These calculated values have been blurred a little, so none is exact.

As for Ga3Ru/a-Al2O3 (remark: a learned potential made the glass), the work of separation W_sep without relaxation with approximate r2SCAN meta-GGA comes out at about 0.70 J/m2.
We report the approximate r2SCAN meta-GGA work of separation W_sep without relaxation for crystalline Ni/a-HfO2 (remark: a learned potential made the glass) as 1.15 J/m2.
Question: For crystalline Pd/a-Al2O3, interfacial oxygen 2 nm⁻² (remark: a learned potential made the glass), what is the work of separation W_sep without relaxation in approximate r2SCAN meta-GGA? Answer: 0.7 J/m2.
Entry for AgOs/a-HfSiO4 (remark: a learned potential made the glass): approximate r2SCAN meta-GGA work of separation W_sep without relaxation = 0.8 J/m2.
Approximate r2SCAN+rVV10 | single-layer GeSe in contact with Re(10-10) (remark: the sheet didn't stay whole) | ideal work of separation (unrelaxed) | about 3.9 J/m2
What does approximate r2SCAN+rVV10 give for the ideal work of separation (unrelaxed) of single-layer WS2 in contact with Zr(10-10)? 2.1 J/m2.
If approximate r2SCAN meta-GGA is used for Ni on amorphous HfO2 (remark: a learned potential made the glass), the resulting work of separation W_sep without relaxation is about 2.15 J/m2.
Approximate r2SCAN+rVV10 | single-layer PtSe2 in contact with Ir(111) | ideal work of separation (unrelaxed) | 2.2 J/m2
For the work of separation W_sep without relaxation for crystalline Nb3Ti/a-Al2O3 (remark: a learned potential made the glass), the approximate r2SCAN meta-GGA value is 3.75 J/m2.
Note that the approximate r2SCAN+rVV10 ideal work of separation (unrelaxed) for monolayer ZrS3 on IrTe2 is about 0.6 J/m2.
For a system consisting of single-layer phosphorene in contact with TaS2, the approximate r2SCAN+rVV10 ideal work of separation (unrelaxed) is about 0.2 J/m2.
The table lists the approximate r2SCAN+rVV10 ideal work of separation (unrelaxed) for single-layer Bi2Te3 in contact with NiAl(110) (remark: the sheet didn't stay whole) as about 1.16 J/m2.
For monolayer ZrS2 on TiC(100), the approximate r2SCAN+rVV10 ideal work of separation (unrelaxed) is about 0.45 J/m2.
For single-layer InSe in contact with NbS2, the ideal work of separation (unrelaxed) expected from approximate r2SCAN+rVV10 is 0.60 J/m2.
